Estimates for ideal, clean interfaces

P42/mnm RuO2(100) on I-42d CuGaSe2(110)
functional: surrogate r²SCAN+rVV10
remark: this method failed a lab check: work of separation
interfacial work of separation: 0.8 J m-2

post-perovskite CaPtO3(110) covered by TiSi2(010) [Cmcm]
functional: surrogate r²SCAN+rVV10
remark: this method failed a lab check: work of separation
interfacial work of separation: 4.1 J m-2

bct In(101) covered by hexagonal YB2(10-11)
functional: surrogate r²SCAN+rVV10
interfacial work of separation: 1.9 J m-2

Cmme Pb2OClF(010) on I-42m Ag2ZnSnS4(001)
functional: surrogate r²SCAN+rVV10
interfacial work of separation: 0.4 J m-2

K(110) on C-ended Ti3AlC(001) (antiperovskite structure)
functional: surrogate r²SCAN+rVV10
remark: this method has passed no lab check, and failed one on pairs that react
interfacial work of separation: 0.7 J m-2

tetragonal SrAu2O4(110) covered by tetragonal TaO2(100)
functional: surrogate r²SCAN+rVV10
remark: this method failed a lab check: work of separation
interfacial work of separation: 3 J m-2

B2 ThTe(110) covered by cubic TiIr3(111)
functional: surrogate r²SCAN+rVV10
interfacial work of separation: 3.2 J m-2

β-BeO2H2(011) covered by tetragonal FeF2(101)
functional: surrogate r²SCAN+rVV10
interfacial work of separation: 0.9 J m-2

tetragonal MgSiAs2(110) covered by tetragonal AgGaSe2(110)
functional: surrogate r²SCAN+rVV10
interfacial work of separation: 1.2 J m-2

Ta(110)/Sc2Si2O7(110) (thortveitite structure)
functional: surrogate r²SCAN+rVV10
remark: this method failed a lab check: a work of adhesion's change between two substrates
interfacial work of separation: 1.6 J m-2

Pnma Pt2Ge3(100) on F-43m BeS(110)
functional: surrogate r²SCAN+rVV10
remark: this method failed a lab check: work of separation
interfacial work of separation: 0.8 J m-2

B2 HoHg(111) covered by hexagonal Mo2GaC(0001)
functional: surrogate r²SCAN+rVV10
interfacial work of separation: 3.5 J m-2

rhombohedral RbTbS2(10-11) covered by L12 ScRh3(100)
functional: surrogate r²SCAN+rVV10
remark: this method failed a lab check: work of separation
interfacial work of separation: 1.4 J m-2

orthorhombic Pb3O4(100) covered by cubic CoGa(110)
functional: surrogate r²SCAN+rVV10
remark: this method failed a lab check: work of separation
interfacial work of separation: 1.5 J m-2

I4/mmm NbPd3(112) on Pm-3m FeCo(110)
functional: surrogate r²SCAN+rVV10
interfacial work of separation: 4.4 J m-2

Cd(0001) on MoO3(100) (molybdite structure)
functional: surrogate r²SCAN+rVV10
remark: this method failed a lab check: a work of adhesion's change between two substrates
interfacial work of separation: 0.6 J m-2

cubic NbO(100) covered by cubic Fe3O4(100)
functional: surrogate r²SCAN+rVV10
interfacial work of separation: 3.7 J m-2

cubic ThN(111) covered by hexagonal Ru(0001)
functional: surrogate r²SCAN+rVV10
interfacial work of separation: 4.4 J m-2

cubic ZrN(100) covered by cubic LuPd(100)
functional: surrogate r²SCAN+rVV10
interfacial work of separation: 3.2 J m-2

V(110) on Y2Si2O7(111) (thortveitite structure)
functional: surrogate r²SCAN+rVV10
remark: this method failed a lab check: a work of adhesion's change between two substrates
interfacial work of separation: 1.8 J m-2

Fd-3m LaRu2(111) on I4/mmm Ba4Sb2O(101)
functional: surrogate r²SCAN+rVV10
remark: this method failed a lab check: work of separation
interfacial work of separation: 1.4 J m-2

orthorhombic V3B4(001) covered by tetragonal NbTe4(100)
functional: surrogate r²SCAN+rVV10
interfacial work of separation: 2.2 J m-2

tetragonal SrWO4(112) covered by bct In(110)
functional: surrogate r²SCAN+rVV10
remark: this method failed a lab check: work of separation
interfacial work of separation: 0.5 J m-2

P4/nmm LiOH(001) on P42/nmc ZrO2(100)
functional: surrogate r²SCAN+rVV10
interfacial work of separation: 0.9 J m-2

orthorhombic SrGa2Te4(010) covered by cubic RhSi(111)
functional: surrogate r²SCAN+rVV10
remark: this method failed a lab check: work of separation
interfacial work of separation: 1.4 J m-2

hexagonal Hf(0001) covered by WC-type ZrTe(10-10)
functional: surrogate r²SCAN+rVV10
interfacial work of separation: 2.3 J m-2

Ga(010)/HfSi(210) (FeB structure)
functional: surrogate r²SCAN+rVV10
remark: this method has passed no lab check, and failed one on pairs that react
interfacial work of separation: 2.1 J m-2

rhombohedral TlErS2(0001) covered by face-centered cubic Rh(100)
functional: surrogate r²SCAN+rVV10
remark: this method failed a lab check: work of separation
interfacial work of separation: 1.2 J m-2

orthorhombic Gd3GaO6(110) covered by trigonal HfTe2(0001)
functional: surrogate r²SCAN+rVV10
remark: this method failed a lab check: work of separation
interfacial work of separation: 0.4 J m-2

Pd(111) on Al-ended Ta2AlC(0001) (211 MAX structure)
functional: surrogate r²SCAN+rVV10
remark: this method has passed no lab check, and failed one on pairs that react
interfacial work of separation: 4.9 J m-2

Pd(001)/Nb-terminated NbB2(0001) (aluminium diboride structure)
functional: surrogate r²SCAN+rVV10
remark: this method has passed no lab check, and failed one on pairs that react
interfacial work of separation: 5.8 J m-2

CsCl-type TbMg(111) covered by B2 YbIn(110)
functional: surrogate r²SCAN+rVV10
interfacial work of separation: 2 J m-2